At the ML-r²SCAN with HSE06's shift level, amorphous Zr$_{0.7}$Hf$_{0.12}$Sc$_{0.13}$Ta$_{0.05}$O$_{1.96}$ (remark: a learned potential made the glass; this method failed a lab check) shows an estimated Tauc bandgap E$_{g}$ of 5.07 eV.
According to ML-r²SCAN+rVV10 with HSE06 band edges, I4/mcm CuAl2(110) on Pcca BiGaO3(001) (remark: this method failed a lab check) has an electron barrier height of 0.33 eV.